At the ML model of a dielectric-dependent hybrid + SOC level, the BiSc<sub>0.75</sub>In<sub>0.25</sub>O<sub>3</sub>/CaZrO<sub>3</sub> heterojunction, strained to PbZr<sub>0.25</sub>Ti<sub>0.75</sub>O<sub>3</sub> (001) (remark: this method failed a lab check) shows a conduction band lineup (CaZrO<sub>3</sub> measured from BiSc<sub>0.75</sub>In<sub>0.25</sub>O<sub>3</sub>) of 1.4 eV. At the ML model of a dielectric-dependent hybrid + SOC level, the La<sub>0.5</sub>Bi<sub>0.5</sub>Lu<sub>0.5</sub>Y<sub>0.5</sub>O<sub>3</sub>/BiScO<sub>3</sub> heterojunction, strained to NdScO<sub>3</sub> (001) (remark: this method failed a lab check) shows a conduction band lineup (BiScO<sub>3</sub> measured from La<sub>0.5</sub>Bi<sub>0.5</sub>Lu<sub>0.5</sub>Y<sub>0.5</sub>O<sub>3</sub>) of -0.6 eV. According to an ML model of a dielectric-dependent hybrid + SOC, the β-Al<sub>0.25</sub>Ga<sub>1.75</sub>O<sub>3</sub>/β-ScLaO<sub>3</sub> heterojunction, strained to β-Ga<sub>2</sub>O<sub>3</sub> (010) (remark: this method failed a lab check) has a conduction band lineup (β-ScLaO<sub>3</sub> measured from β-Al<sub>0.25</sub>Ga<sub>1.75</sub>O<sub>3</sub>) of 1.3 eV. According to an ML model of a dielectric-dependent hybrid + SOC, the LaGa<sub>0.75</sub>Sc<sub>0.25</sub>O<sub>3</sub>/SrHfO<sub>3</sub> heterojunction, strained to K<sub>0.5</sub>Ag<sub>0.5</sub>Nb<sub>0.75</sub>Sb<sub>0.25</sub>O<sub>3</sub> (001) (remark: this method failed a lab check) has a conduction band lineup (SrHfO<sub>3</sub> measured from LaGa<sub>0.75</sub>Sc<sub>0.25</sub>O<sub>3</sub>) of -0.5 eV. According to an ML model of a dielectric-dependent hybrid + SOC, the BaTiO<sub>3</sub>/LaAl<sub>0.75</sub>Y<sub>0.25</sub>O<sub>3</sub> heterojunction, strained to PbHfO<sub>3</sub> (001) (remark: this method failed a lab check) has a conduction band lineup (LaAl<sub>0.75</sub>Y<sub>0.25</sub>O<sub>3</sub> measured from BaTiO<sub>3</sub>) of 2.7 eV. At the ML model of a dielectric-dependent hybrid + SOC level, β-Al0.5In0.5GaO3/β-Al0.25In0.25Ga1.5O3 on β-Al0.25Ga1.75O3(−201) (remark: this method failed a lab check) shows a conduction band lineup (β-Al<sub>0.25</sub>In<sub>0.25</sub>Ga<sub>1.5</sub>O<sub>3</sub> measured from β-Al<sub>0.5</sub>In<sub>0.5</sub>GaO<sub>3</sub>) of 0.0 eV. According to an ML model of a dielectric-dependent hybrid + SOC, the β-Ga<sub>2</sub>O<sub>3</sub>/β-Al<sub>1.5</sub>In<sub>0.5</sub>O<sub>3</sub> heterojunction, strained to β-Al<sub>0.75</sub>Ga<sub>1.25</sub>O<sub>3</sub> (001) (remark: this method failed a lab check) has a conduction band lineup (β-Al<sub>1.5</sub>In<sub>0.5</sub>O<sub>3</sub> measured from β-Ga<sub>2</sub>O<sub>3</sub>) of 0.8 eV. According to an ML model of a dielectric-dependent hybrid + SOC, the Sr<sub>0.5</sub>Pb<sub>0.5</sub>ZrO<sub>3</sub>/Ba<sub>0.5</sub>Ca<sub>0.5</sub>Zr<sub>0.25</sub>Hf<sub>0.75</sub>O<sub>3</sub> heterojunction, strained to CaTiO<sub>3</sub> (001) (remark: this method failed a lab check) has a conduction band lineup (Ba<sub>0.5</sub>Ca<sub>0.5</sub>Zr<sub>0.25</sub>Hf<sub>0.75</sub>O<sub>3</sub> measured from Sr<sub>0.5</sub>Pb<sub>0.5</sub>ZrO<sub>3</sub>) of 0.5 eV. At the ML model of a dielectric-dependent hybrid + SOC level, the PbSnO<sub>3</sub>/Sr<sub>0.5</sub>Pb<sub>0.5</sub>TiO<sub>3</sub> heterojunction, strained to NaTaO<sub>3</sub> (001) (remark: this method failed a lab check) shows a conduction band lineup (Sr<sub>0.5</sub>Pb<sub>0.5</sub>TiO<sub>3</sub> measured from PbSnO<sub>3</sub>) of -0.2 eV. According to an ML model of a dielectric-dependent hybrid + SOC, the β-Al<sub>0.75</sub>In<sub>0.5</sub>Ga<sub>0.75</sub>O<sub>3</sub>/β-Al<sub>1.5</sub>In<sub>0.25</sub>Ga<sub>0.25</sub>O<sub>3</sub> heterojunction, strained to β-Ga<sub>2</sub>O<sub>3</sub> (001) (remark: this method failed a lab check) has a conduction band lineup (β-Al<sub>1.5</sub>In<sub>0.25</sub>Ga<sub>0.25</sub>O<sub>3</sub> measured from β-Al<sub>0.75</sub>In<sub>0.5</sub>Ga<sub>0.75</sub>O<sub>3</sub>) of 0.8 eV. According to an ML model of a dielectric-dependent hybrid + SOC, the PbZr<sub>0.25</sub>Ti<sub>0.75</sub>O<sub>3</sub>/Ba<sub>0.5</sub>Sr<sub>0.5</sub>ZrO<sub>3</sub> heterojunction, strained to BaHf<sub>0.25</sub>Ti<sub>0.75</sub>O<sub>3</sub> (001) (remark: this method failed a lab check) has a conduction band lineup (Ba<sub>0.5</sub>Sr<sub>0.5</sub>ZrO<sub>3</sub> measured from PbZr<sub>0.25</sub>Ti<sub>0.75</sub>O<sub>3</sub>) of 1.7 eV. According to an ML model of a dielectric-dependent hybrid + SOC, the Ca<sub>0.5</sub>Pb<sub>0.5</sub>ZrO<sub>3</sub>/LaAl<sub>0.5</sub>In<sub>0.5</sub>O<sub>3</sub> heterojunction, strained to KTaO<sub>3</sub> (001) (remark: this method failed a lab check) has a conduction band lineup (LaAl<sub>0.5</sub>In<sub>0.5</sub>O<sub>3</sub> measured from Ca<sub>0.5</sub>Pb<sub>0.5</sub>ZrO<sub>3</sub>) of 0.8 eV. At the ML model of a dielectric-dependent hybrid + SOC level, the PbTi<sub>0.25</sub>Ge<sub>0.75</sub>O<sub>3</sub>/KTa<sub>0.25</sub>Nb<sub>0.75</sub>O<sub>3</sub> heterojunction, strained to AgNbO<sub>3</sub> (001) (remark: this method failed a lab check) shows a conduction band lineup (KTa<sub>0.25</sub>Nb<sub>0.75</sub>O<sub>3</sub> measured from PbTi<sub>0.25</sub>Ge<sub>0.75</sub>O<sub>3</sub>) of -0.5 eV. According to an ML model of a dielectric-dependent hybrid + SOC, the BaSnxTi1−xO3 (x = 0.25)–BiAlxSc1−xO3 (x = 0.25) heterointerface, coherently strained to (001)-oriented BaHf0.25Ti0.75O3 (remark: this method failed a lab check) has a conduction band lineup (BiAl<sub>0.25</sub>Sc<sub>0.75</sub>O<sub>3</sub> measured from BaSn<sub>0.25</sub>Ti<sub>0.75</sub>O<sub>3</sub>) of 0.8 eV. According to an ML model of a dielectric-dependent hybrid + SOC, the β-Ga<sub>2</sub>O<sub>3</sub>/β-AlGaO<sub>3</sub> heterojunction, strained to β-Al<sub>1.5</sub>In<sub>0.25</sub>Ga<sub>0.25</sub>O<sub>3</sub> (001) (remark: this method failed a lab check) has a conduction band lineup (β-AlGaO<sub>3</sub> measured from β-Ga<sub>2</sub>O<sub>3</sub>) of 1.0 eV. According to an ML model of a dielectric-dependent hybrid + SOC, the β-Al<sub>1.25</sub>Ga<sub>0.75</sub>O<sub>3</sub>/β-Al<sub>0.75</sub>Ga<sub>1.25</sub>O<sub>3</sub> heterojunction, strained to β-Al<sub>0.5</sub>Ga<sub>1.5</sub>O<sub>3</sub> (010) (remark: this method failed a lab check) has a conduction band lineup (β-Al<sub>0.75</sub>Ga<sub>1.25</sub>O<sub>3</sub> measured from β-Al<sub>1.25</sub>Ga<sub>0.75</sub>O<sub>3</sub>) of -0.5 eV. According to an ML model of a dielectric-dependent hybrid + SOC, the NaNbO<sub>3</sub>/Sr<sub>0.5</sub>Pb<sub>0.5</sub>HfO<sub>3</sub> heterojunction, strained to KNbO<sub>3</sub> (001) (remark: this method failed a lab check) has a conduction band lineup (Sr<sub>0.5</sub>Pb<sub>0.5</sub>HfO<sub>3</sub> measured from NaNbO<sub>3</sub>) of 1.5 eV. At the ML model of a dielectric-dependent hybrid + SOC level, the β-Al<sub>0.75</sub>In<sub>0.25</sub>GaO<sub>3</sub>/β-Al<sub>1.5</sub>Ga<sub>0.5</sub>O<sub>3</sub> heterojunction, strained to β-Al<sub>1.25</sub>Ga<sub>0.75</sub>O<sub>3</sub> (−201) (remark: this method failed a lab check) shows a conduction band lineup (β-Al<sub>1.5</sub>Ga<sub>0.5</sub>O<sub>3</sub> measured from β-Al<sub>0.75</sub>In<sub>0.25</sub>GaO<sub>3</sub>) of 0.8 eV. According to an ML model of a dielectric-dependent hybrid + SOC, the β-AlIn<sub>0.25</sub>Ga<sub>0.75</sub>O<sub>3</sub>/β-Ga<sub>2</sub>O<sub>3</sub> heterojunction, strained to β-In<sub>0.25</sub>Ga<sub>1.75</sub>O<sub>3</sub> (−201) (remark: this method failed a lab check) has a conduction band lineup (β-Ga<sub>2</sub>O<sub>3</sub> measured from β-AlIn<sub>0.25</sub>Ga<sub>0.75</sub>O<sub>3</sub>) of -0.7 eV. At the ML model of a dielectric-dependent hybrid + SOC level, the KNb<sub>0.5</sub>Sb<sub>0.5</sub>O<sub>3</sub>/Sr<sub>0.5</sub>Pb<sub>0.5</sub>HfO<sub>3</sub> heterojunction, strained to SrHf<sub>0.5</sub>Sn<sub>0.5</sub>O<sub>3</sub> (001) (remark: this method failed a lab check) shows a conduction band lineup (Sr<sub>0.5</sub>Pb<sub>0.5</sub>HfO<sub>3</sub> measured from KNb<sub>0.5</sub>Sb<sub>0.5</sub>O<sub>3</sub>) of 1.1 eV. At the ML model of a dielectric-dependent hybrid + SOC level, β-Al1.5In0.5O3/β-Ga2O3 on β-Al0.75Ga1.25O3(001) (remark: this method failed a lab check) shows a conduction band lineup (β-Ga<sub>2</sub>O<sub>3</sub> measured from β-Al<sub>1.5</sub>In<sub>0.5</sub>O<sub>3</sub>) of -0.8 eV. According to an ML model of a dielectric-dependent hybrid + SOC, the SrSnO<sub>3</sub>/La<sub>0.5</sub>Y<sub>0.5</sub>Sc<sub>0.75</sub>In<sub>0.25</sub>O<sub>3</sub> heterojunction, strained to LaScO<sub>3</sub> (001) (remark: this method failed a lab check) has a conduction band lineup (La<sub>0.5</sub>Y<sub>0.5</sub>Sc<sub>0.75</sub>In<sub>0.25</sub>O<sub>3</sub> measured from SrSnO<sub>3</sub>) of 2.8 eV. At the ML model of a dielectric-dependent hybrid + SOC level, the YScO<sub>3</sub>/Ba<sub>0.5</sub>Sr<sub>0.5</sub>TiO<sub>3</sub> heterojunction, strained to AgNbO<sub>3</sub> (001) (remark: this method failed a lab check) shows a conduction band lineup (Ba<sub>0.5</sub>Sr<sub>0.5</sub>TiO<sub>3</sub> measured from YScO<sub>3</sub>) of -3.2 eV. At the ML model of a dielectric-dependent hybrid + SOC level, Sr0.5Pb0.5ZrO3/Sr0.5Pb0.5Hf0.75Sn0.25O3 on Sr0.5Ca0.5Zr0.75Ti0.25O3(001) (remark: this method failed a lab check) shows a conduction band lineup (Sr<sub>0.5</sub>Pb<sub>0.5</sub>Hf<sub>0.75</sub>Sn<sub>0.25</sub>O<sub>3</sub> measured from Sr<sub>0.5</sub>Pb<sub>0.5</sub>ZrO<sub>3</sub>) of -0.2 eV. According to an ML model of a dielectric-dependent hybrid + SOC, the SrZr<sub>0.25</sub>Ge<sub>0.75</sub>O<sub>3</sub>/SrTiO<sub>3</sub> heterojunction, strained to KTaO<sub>3</sub> (001) (remark: this method failed a lab check) has a conduction band lineup (SrTiO<sub>3</sub> measured from SrZr<sub>0.25</sub>Ge<sub>0.75</sub>O<sub>3</sub>) of -0.8 eV. At the ML model of a dielectric-dependent hybrid + SOC level, β-Al0.25In0.25Ga1.5O3/β-Al0.5Ga1.5O3 on β-Lu0.5In1.5O3(001) (remark: this method failed a lab check) shows a conduction band lineup (β-Al<sub>0.5</sub>Ga<sub>1.5</sub>O<sub>3</sub> measured from β-Al<sub>0.25</sub>In<sub>0.25</sub>Ga<sub>1.5</sub>O<sub>3</sub>) of 0.2 eV. According to an ML model of a dielectric-dependent hybrid + SOC, the SrHf<sub>0.75</sub>Ti<sub>0.25</sub>O<sub>3</sub>/Ba<sub>0.5</sub>Pb<sub>0.5</sub>SnO<sub>3</sub> heterojunction, strained to SrHfO<sub>3</sub> (001) (remark: this method failed a lab check) has a conduction band lineup (Ba<sub>0.5</sub>Pb<sub>0.5</sub>SnO<sub>3</sub> measured from SrHf<sub>0.75</sub>Ti<sub>0.25</sub>O<sub>3</sub>) of -1.5 eV. At the ML model of a dielectric-dependent hybrid + SOC level, SrGeO3/LaSc0.75Y0.25O3 on La0.5Y0.5Al0.25Sc0.75O3(001) (remark: this method failed a lab check) shows a conduction band lineup (LaSc<sub>0.75</sub>Y<sub>0.25</sub>O<sub>3</sub> measured from SrGeO<sub>3</sub>) of 3.9 eV. According to an ML model of a dielectric-dependent hybrid + SOC, NaTaO3/KNbO3 on SrTiO3(001) (remark: this method failed a lab check) has a conduction band lineup (KNbO<sub>3</sub> measured from NaTaO<sub>3</sub>) of -1.2 eV. At the ML model of a dielectric-dependent hybrid + SOC level, the β-Al<sub>0.75</sub>In<sub>0.5</sub>Ga<sub>0.75</sub>O<sub>3</sub>/β-AlGaO<sub>3</sub> heterojunction, strained to β-Al<sub>1.5</sub>In<sub>0.5</sub>O<sub>3</sub> (010) (remark: this method failed a lab check) shows a conduction band lineup (β-AlGaO<sub>3</sub> measured from β-Al<sub>0.75</sub>In<sub>0.5</sub>Ga<sub>0.75</sub>O<sub>3</sub>) of 1.2 eV. At the ML model of a dielectric-dependent hybrid + SOC level, NaSbO3/Na0.5Ag0.5TaO3 on Sr0.5Pb0.5HfO3(001) (remark: this method failed a lab check) shows a conduction band lineup (Na<sub>0.5</sub>Ag<sub>0.5</sub>TaO<sub>3</sub> measured from NaSbO<sub>3</sub>) of 1.7 eV. According to an ML model of a dielectric-dependent hybrid + SOC, the KTa<sub>0.25</sub>Sb<sub>0.75</sub>O<sub>3</sub>/Sr<sub>0.5</sub>Ca<sub>0.5</sub>ZrO<sub>3</sub> heterojunction, strained to SrTiO<sub>3</sub> (001) (remark: this method failed a lab check) has a conduction band lineup (Sr<sub>0.5</sub>Ca<sub>0.5</sub>ZrO<sub>3</sub> measured from KTa<sub>0.25</sub>Sb<sub>0.75</sub>O<sub>3</sub>) of 3.0 eV.